Estimated by a model fitted to DFT

## tetragonal BaSe3(100)/hexagonal BN(0001) interface
ML-estimated r2SCAN+rVV10 results
work of separation: 0.23 J/m²

## orthorhombic Fe3C(110)/tetragonal TlInSe2(100) interface
ML-estimated r2SCAN+rVV10 results
remark: this method failed a lab check: work of separation
work of separation: 1.14 J/m²

## cubic PdAs2(100)/cubic Au(100) interface
ML-estimated r2SCAN+rVV10 results
work of separation: 2 J/m²

## orthorhombic PtSi(101)/orthorhombic Ga(001) interface
ML-estimated r2SCAN+rVV10 results
work of separation: 2.06 J/m²

## orthorhombic P(010)/tetragonal BaAu2O4(112) interface
ML-estimated r2SCAN+rVV10 results
work of separation: 2.32 J/m²

## cubic ZrB12(110)/tetragonal TiAl3(112) interface
ML-estimated r2SCAN+rVV10 results
work of separation: 3.62 J/m²

## orthorhombic CaAg(111)/tetragonal CuBSe2(110) interface
ML-estimated r2SCAN+rVV10 results
remark: this method failed a lab check: work of separation
work of separation: 1.09 J/m²

## C2/m Ni3Sn4(100) on P-43m Cu3TaSe4(100)
ML-estimated r2SCAN+rVV10 results
remark: this method failed a lab check: work of separation
work of separation: 1.5 J/m²

## Ag(001) on HfO2(100) (polar orthorhombic hafnia structure)
ML-estimated r2SCAN+rVV10 results
remark: this method failed a lab check: a work of adhesion's change between two substrates
work of separation: 0.73 J/m²

## hexagonal ThNi2(10-11)/orthorhombic ZrTe5(010) interface
ML-estimated r2SCAN+rVV10 results
work of separation: 1.43 J/m²

## tetragonal CoPt(101)/trigonal Mg3Sb2(10-11) interface
ML-estimated r2SCAN+rVV10 results
remark: this method failed a lab check: work of separation
work of separation: 1.84 J/m²

## tetragonal MoO2(001)/cubic Pb(100) interface
ML-estimated r2SCAN+rVV10 results
work of separation: 1.04 J/m²

## P-43m Cu3TaS4(110) on Fm-3m KCl(110)
ML-estimated r2SCAN+rVV10 results
work of separation: 0.53 J/m²

## CuAu(101)/Sr2TiO4(001) (K2NiF4 structure) interface
ML-estimated r2SCAN+rVV10 results
remark: this method failed a lab check: a work of adhesion's change between two substrates
work of separation: 0.89 J/m²

## trigonal HfTe2(0001)/hexagonal Hf5Ge3(0001) interface
ML-estimated r2SCAN+rVV10 results
work of separation: 1.5 J/m²

## cubic Nb3Sn(100)/tetragonal CdZnTe2(100) [zincblende (110)] interface
ML-estimated r2SCAN+rVV10 results
remark: this method failed a lab check: work of separation
work of separation: 1.68 J/m²

## cubic HoTl(111)/cubic Nb(111) interface
ML-estimated r2SCAN+rVV10 results
work of separation: 2.99 J/m²

## orthorhombic FeAl6(111)/cubic Ni(100) interface
ML-estimated r2SCAN+rVV10 results
work of separation: 4.55 J/m²

## W(110) [Im-3m]/hexagonal AuSn(10-11) interface
ML-estimated r2SCAN+rVV10 results
work of separation: 3.03 J/m²

## cubic VTc(110)/cubic HfMo2(110) interface
ML-estimated r2SCAN+rVV10 results
work of separation: 5.3 J/m²

## tetragonal Ta4N5(001)/tetragonal CaO2(001) interface
ML-estimated r2SCAN+rVV10 results
remark: this method failed a lab check: work of separation
work of separation: 4.36 J/m²

## tetragonal CaMoO4(001)/tetragonal SrMoO4(001) interface
ML-estimated r2SCAN+rVV10 results
work of separation: 1.4 J/m²

## tetragonal MnPd(110)/cubic TiNiSn(110) interface
ML-estimated r2SCAN+rVV10 results
remark: this method failed a lab check: work of separation
work of separation: 3.2 J/m²

## orthorhombic Ca2GeO4(100)/tetragonal Bi2O2Se(112) interface
ML-estimated r2SCAN+rVV10 results
work of separation: 1.27 J/m²